# Predictions of a model fitted to DFT for real and hypothetical materials (not calculations)

The (10-1) surface plane of AgSnO(SbO4) (space group C2/c, #15) (from the bulk band edges) was studied in ML-HSE06 hybrid DFT, where its ionisation energy equals 7.28 eV.

Within ML-r2SCAN with HSE06 band edges, F on the O site (FO) in La2Ag2O2TeSe (space group P4mm, #99) (remark: further charges may be stable) is found to have a charge-state transition level (+/0) referenced to the VBM of 2.04 eV.

the InxGa1−xAs (x = 0.75)/InxAl1−xAs (x = 0.5625) heterojunction, strained to In0.7Al0.3As (001) was studied in ML-HSE06+SOC (remark: this method failed a lab check), where its valence band offset of In0.75Ga0.25As with respect to In0.5625Al0.4375As equals 0.22 eV.

a Cu3Al2Ge(20-23) slab (space group P63/mmc, #194) was studied in ML-r2SCAN meta-GGA, where its γ_surf equals 1.07 J/m^2.

Within ML-HSE06 hybrid DFT, LiCuSn (space group P4/nmm) is found to have a predicted band gap Eg of 0.00 eV.

The (101) surface of Sr5As2OSe (space group P4/mmm) (from the bulk band edges) was studied in ML-r2SCAN+rVV10, where its ionisation energy equals 2.46 eV.

Within ML-r2SCAN meta-GGA, a CaB4C2N2(101) slab (space group Pnma, #62) is found to have a γ_surf of 1.50 J/m^2.

Within ML-r2SCAN meta-GGA, the Si(001)–YGa6 interface, with segregated Ga is found to have an interface energy of 0.46 J/m^2.

the Cd(0001)–SrO-terminated SrTiO3(001) interface was studied in ML-r2SCAN+rVV10 (remark: this method failed a lab check), where its work of separation equals 0.60 J/m^2.

Within ML-r2SCAN meta-GGA, Fr2Zn3H6F2 (space group P-6, #174) is found to have a r2SCAN electronic dielectric constant of 2.97.

Within ML-r2SCAN with HSE06 band edges, the Ge(111)–Hf2Ga interface (remark: this method failed a lab check) is found to have an n-type barrier height of 0.51 eV.

A dilute Cu solute in V (space group Fm-3m) was studied in ML-r2SCAN meta-GGA, where its solution energy relative to the elemental solute equals 0.22 eV.

CaSc4S7 (space group P21/c, #14) (evaluated at temperature T = 300 K) was studied in ML-r2SCAN meta-GGA, where its lattice thermal conductivity κ_pure of isotopically pure material equals 2.54 W/(m·K).

Al2O(PO4) (space group P-1) was studied in ML-r2SCAN meta-GGA, where its bulk modulus B equals 138 GPa.

Within ML-r2SCAN+rVV10, non-crystalline hafnium zirconium tantalum oxide (Hf0.61Zr0.25Ta0.14O2.07) (remark: a learned potential made the glass) is found to have a modulus of elasticity in tension of 141 GPa.

the Rh(001)–NbC(001) interface was studied in ML-r2SCAN+rVV10 (remark: this method failed a lab check), where its work of separation equals 3.90 J/m^2.

the PtSe2 monolayer/Ru(10-11) interface was studied in ML-r2SCAN+rVV10 with HSE06 band edges (remark: this method failed a lab check), where its n-type barrier height equals 1.23 eV.

The (041) surface of ZrGeSi (space group Cmcm) was studied in ML-DFT-LDA, where its γ_surf equals 1.55 J/m^2.

Pn-3m SiC2N4(110) on P63/mmc Zr2N2S(0001) was studied in ML-r2SCAN+rVV10 with HSE06 band edges, where its valence band offset of SiC2N4 with respect to Zr2N2S equals -1.40 eV.

Within ML-DD-RSH-CAM, a S-site vacancy (VS) in BeAl2S4 (space group Pnma, #62) (remark: further charges may be stable) is found to have a charge-state transition level (0/-) referenced to the VBM of 3.85 eV.

Within ML-r2SCAN+rVV10, amorphous Hf68Y21Ti11 oxide (remark: a learned potential made the glass) is found to have a modulus of elasticity in tension of 139 GPa.

Within ML-r2SCAN meta-GGA, Mg8Te7Se (space group F-43m, #216) is found to have a r2SCAN electronic dielectric constant of 4.87.

A neutral Ge-site vacancy (VGe) in YZr3Al16Ge8Rh4 (space group I-42d, #122) (germanium chemical potential at its upper limit) was studied in ML-r2SCAN meta-GGA, where its E_form equals 1.28 eV.

a La2Bi8Sn(0001) slab (space group P-6m2, #187) was studied in ML-r2SCAN meta-GGA, where its E_vac − EF equals 4.07 eV.

Within ML-r2SCAN+U, Gd16Ti15O45(AlO3) (space group P1) is found to have a modulus of rigidity (G) of 72 GPa.

Within ML-GGA-PBEsol, Hf2TiN2H (space group P-3m1, #164) is found to have a bulk modulus B of 229 GPa.

I41/amd HfSiO4(110) on P63mc AlN(10-10) was studied in ML-r2SCAN+rVV10 with HSE06 band edges, where its valence band offset of HfSiO4 with respect to AlN equals -2.42 eV.

Within ML-r2SCAN+rVV10 with HSE06 band edges, Pm-3m Na3OCl(100) on Fd-3m Si(111) is found to have a valence band offset of Na3OCl with respect to Si of -2.51 eV.

Within ML-r2SCAN meta-GGA, Ca2AuAs2 (space group C2/m, #12) is found to have an ωp of 0.99 eV.

Tl3SbS3 (space group R3m, #160) was studied in ML-r2SCAN+rVV10, where its average electron effective mass equals 0.47 m_e.

a Sc3RhB2(001) slab (space group Pmmm, #47) was studied in ML-r2SCAN meta-GGA, where its γ_surf equals 1.36 J/m^2.

Within ML-r2SCAN meta-GGA, Ca2Sn3O8 (space group R-3m, #166) is found to have a bulk modulus B of 119 GPa.